Estimated by a model fitted to DFT

crystal  method  remark  work of separation [J/m²]
Pm-3m TmAu(110)/I-42m Zr3GeO8(001)  estimated r2SCAN+rVV10  this method failed a lab check: work of separation  2.41
Fd-3m YIr2(100)/Fm-3m Au(100)  estimated r2SCAN+rVV10  -  3.39
Fm-3m DyH2(111)/R-3c TeO3(0001)  estimated r2SCAN+rVV10  this method failed a lab check: work of separation  5.38
Fd-3m MgAl2O4(100)/R-3m NaYS2(10-14)  estimated r2SCAN+rVV10  -  1.44
F-43m AlSb(100)/I4/mmm Ca4As2O(001)  estimated r2SCAN+rVV10  -  0.99
R-3m RbHoSe2(10-14)/R-3m RbLuO2(10-14)  estimated r2SCAN+rVV10  -  0.68
film of Ag(111) on PbF2(111)  estimated r2SCAN+rVV10  this method failed a lab check: a work of adhesion's change between two substrates  0.57
La(001) on Si-ended La2SiO5(010) (X1 oxyorthosilicate structure)  estimated r2SCAN+rVV10  this method failed a lab check: a work of adhesion's change between two substrates  1.16
Fm-3m Ca(111)/P6/mmm YSi2(11-20)  estimated r2SCAN+rVV10  -  1.81
Im-3m Cr(110)/P6/mmm YSi2(11-20)  estimated r2SCAN+rVV10  -  2.9
P42/mnm MoO2(001) on Pm-3m TmAu(100)  estimated r2SCAN+rVV10  -  3.7
Fm-3m Pt(111)/I41/amd YPO4(110)  estimated r2SCAN+rVV10  this method failed a lab check: work of separation  0.82
C2/m Sr2Ru3O10(10-1)/P4/mmm CuAu(001)  estimated r2SCAN+rVV10  -  2.49
P-3m1 CaMg2Bi2(0001)/Pn-3m SiC2N4(111)  estimated r2SCAN+rVV10  -  1.1
Imma Ca3GeO(121) on Fm-3m Li2S(110)  estimated r2SCAN+rVV10  -  0.75
Ag(111) on WSi2(101) (molybdenum disilicide structure)  estimated r2SCAN+rVV10  this method has passed no lab check, and failed one on pairs that react  2.25
P4/mbm YB4(100)/P-62m CaAgP(0001)  estimated r2SCAN+rVV10  this method failed a lab check: work of separation  1.66
Fm-3m Rh(100)/Pm-3m Ba3SnO(110)  estimated r2SCAN+rVV10  -  2.13
P42/nmc HfO2(001)/Fm-3m GeTe(110)  estimated r2SCAN+rVV10  -  0.36
Fd-3m YNi2(110) on P41212 SiO2(100)  estimated r2SCAN+rVV10  this method failed a lab check: work of separation  3.9
Fm-3m Co2FeAl(110)/P63/mmc InGaO3(11-20)  estimated r2SCAN+rVV10  this method failed a lab check: work of separation  1.85
Fm-3m Co2MnSi(211)/Fm-3m Rb2O(111)  estimated r2SCAN+rVV10  this method failed a lab check: work of separation  0.68
R-3 Ba2BiSbO6(10-11)/P63/mmc MoTe2(0001)  estimated r2SCAN+rVV10  -  0.29
Fm-3m YB12(100)/P-43m Cu3TaS4(100)  estimated r2SCAN+rVV10  this method failed a lab check: work of separation  1.2